## YCu₅/c-BN(110) Schottky contact
ML-r²SCAN results
interfacial energy γ: 3.17 J/m^2

## cubic ordered Al₀.₅Ga₀.₅B₃Sb₄ in P4̄3m, migration of the boron vacancy, ion charge: 3, path: the easiest
ML-HSE06 on a learned potential's paths results
diffusion barrier: 2.69 eV